Surrogate-model predictions

CuAu-type In$_{0.5}$Ga$_{0.5}$As, rhenium incorporated on the indium sublattice adjacent to a beryllium interstitial, chemically ordered alloy; estimated DFT-HSE06; binding energy E$_b$ (isolated defects minus complex) for (Re$_{In}$-Be$_{i}$) (q = +1) formed from Re$_{In}$ (q = 0) + Be$_{i}$ (q = +2) + e⁻: 0.42 eV
cubic In$_2$O$_3$, copper incorporated on the indium sublattice adjacent to manganese incorporated on the indium sublattice; ML-predicted DFT-HSE06; binding energy E$_b$ (isolated defects minus complex) for neutral defects: 0.96 eV
BN (F-43m), S on N's site next to Y on B's site; ML-estimated DFT-HSE06; binding energy E$_b$ (isolated defects minus complex) for (S$_{N}$-Y$_{B}$) (q = +2) formed from S$_{N}$ (q = +1) + Y$_{B}$ (q = +1): -0.41 eV
monoclinic InGaZnO$_4$ (No. 10), cadmium incorporated on the zinc sublattice adjacent to a chromium interstitial, chemically ordered alloy; ML-predicted DFT-HSE06; binding energy E$_b$ (isolated defects minus complex) for (Cd$_{Zn}$-Cr$_{i}$) (q = +2) formed from Cd$_{Zn}$ (q = 0) + Cr$_{i}$ (q = +2): 0.2 eV
Si2N2O (Cmc21), Ga on Si's site next to N on O's site; surrogate DFT-HSE06; binding energy E$_b$ (isolated defects minus complex) for (Ga$_{Si}$-N$_{O}$) (q = 0) formed from Ga$_{Si}$ (q = 0) + N$_{O}$ (q = 0): 0.91 eV
monoclinic HfO2 (P21/c), interstitial Li next to interstitial O; ML-predicted DFT-HSE06; binding energy E$_b$ (isolated defects minus complex) for Fermi level at the host's own trapped hole's level: -0.85 eV
rutile SnO2 (P42/mnm), C on O's site next to Te on O's site; ML-predicted DFT-HSE06; binding energy E$_b$ (isolated defects minus complex) for (C$_{O}$-Te$_{O}$) (q = +4) formed from C$_{O}$ (q = +4) + Te$_{O}$ (q = 0): 1.14 eV
anatase (TiO$_2$), aluminum incorporated on the titanium sublattice adjacent to a potassium interstitial; ML-predicted DFT-HSE06; binding energy E$_b$ (isolated defects minus complex) for Fermi level at the conduction band minimum: 0.32 eV
β-Ga2O3 (C2/m), Ag on Ga's site next to Ti on Ga's site; ML-DFT-HSE06; binding energy E$_b$ (isolated defects minus complex) for (Ag$_{Ga}$-Ti$_{Ga}$) (q = 0) formed from Ag$_{Ga}$ (q = -1) + Ti$_{Ga}$ (q = +1): 0.7 eV
wurtzite ZnO (P63mc), Be on Zn's site next to F on O's site; estimated DFT-HSE06; binding energy E$_b$ (isolated defects minus complex) for Fermi level at the valence band maximum: 0.08 eV
2H-WS2 (P63/mmc), O on S's site next to interstitial N; ML-DFT-HSE06; binding energy E$_b$ (isolated defects minus complex) for neutral defects: 0.41 eV
α-quartz SiO2 (P3221), P on O's site next to a vacancy of Si; estimated DFT-HSE06; binding energy E$_b$ (isolated defects minus complex) for (P$_{O}$-V$_{Si}$) (q = -1) formed from P$_{O}$ (q = -1) + V$_{Si}$ (q = 0): 7.56 eV
4H-SiC, chlorine incorporated on the carbon sublattice adjacent to sulfur incorporated on the carbon sublattice; ML-DFT-HSE06; binding energy E$_b$ (isolated defects minus complex) for (Cl$_{C}$-S$_{C}$) (q = +3) formed from Cl$_{C}$ (q = +1) + S$_{C}$ (q = +2): -0.5 eV
baddeleyite (ZrO$_2$), lutetium incorporated on the zirconium sublattice adjacent to yttrium incorporated on the zirconium sublattice; ML-DFT-HSE06; binding energy E$_b$ (isolated defects minus complex) for (Lu$_{Zr}$-Y$_{Zr}$) (q = 0) formed from Lu$_{Zr}$ (q = 0) + Y$_{Zr}$ (q = 0): 1.03 eV
ZB InP, gallium incorporated on the indium sublattice adjacent to lithium incorporated on the indium sublattice; surrogate DFT-HSE06; binding energy E$_b$ (isolated defects minus complex) for (Ga$_{In}$-Li$_{In}$) (q = -2) formed from Ga$_{In}$ (q = 0) + Li$_{In}$ (q = -2): -0.03 eV
diamond cubic Si, substitutional magnesium atom adjacent to a sodium interstitial; ML-estimated DFT-HSE06; binding energy E$_b$ (isolated defects minus complex) for (Mg$_{Si}$-Na$_{i}$) (q = +1) formed from Mg$_{Si}$ (q = 0) + Na$_{i}$ (q = +1): 0.52 eV
β-Si$_3$N$_4$, bromine incorporated on the nitrogen sublattice adjacent to a lithium interstitial; estimated DFT-HSE06; binding energy E$_b$ (isolated defects minus complex) for neutral defects: 1.21 eV
antiferrodistortive SrTiO$_3$, phosphorus incorporated on the strontium sublattice adjacent to tin incorporated on the titanium sublattice; ML-DFT-HSE06; binding energy E$_b$ (isolated defects minus complex) for Fermi level at the conduction band minimum: 0.04 eV
zinc-blende BAs, titanium incorporated on the boron sublattice adjacent to a vacancy on the boron sublattice; ML-DFT-HSE06; binding energy E$_b$ (isolated defects minus complex) for (Ti$_{B}$-V$_{B}$) (q = -1) formed from Ti$_{B}$ (q = 0) + V$_{B}$ (q = -1): 1.55 eV
wurtzite GaN (No. 186), indium incorporated on the gallium sublattice adjacent to lanthanum incorporated on the gallium sublattice; ML-predicted DFT-HSE06; binding energy E$_b$ (isolated defects minus complex) for (In$_{Ga}$-La$_{Ga}$) (q = +1) formed from In$_{Ga}$ (q = 0) + La$_{Ga}$ (q = +1): -0.01 eV
cubic Y$_2$O$_3$ (No. 206), gallium incorporated on the yttrium sublattice adjacent to zinc incorporated on the yttrium sublattice; ML-predicted DFT-HSE06; binding energy E$_b$ (isolated defects minus complex) for (Ga$_{Y}$-Zn$_{Y}$) (q = -1) formed from Ga$_{Y}$ (q = 0) + Zn$_{Y}$ (q = -1): 0.35 eV
cubic MgO (No. 225), arsenic incorporated on the magnesium sublattice adjacent to a vacancy on the magnesium sublattice; ML-DFT-HSE06; binding energy E$_b$ (isolated defects minus complex) for (As$_{Mg}$-V$_{Mg}$) (q = -3) formed from As$_{Mg}$ (q = -1) + V$_{Mg}$ (q = -2): -0.45 eV
α-Ge, substitutional niobium atom adjacent to a substitutional sulfur atom; estimated DFT-HSE06; binding energy E$_b$ (isolated defects minus complex) for (Nb$_{Ge}$-S$_{Ge}$) (q = +1) formed from Nb$_{Ge}$ (q = +1) + S$_{Ge}$ (q = 0): 1.24 eV
zinc-blende GaSb (F-43m), Ga on Sb's site next to N on Sb's site; ML-predicted DFT-HSE06; binding energy E$_b$ (isolated defects minus complex) for (Ga$_{Sb}$-N$_{Sb}$) (q = -1) formed from Ga$_{Sb}$ (q = -1) + N$_{Sb}$ (q = 0): 0.17 eV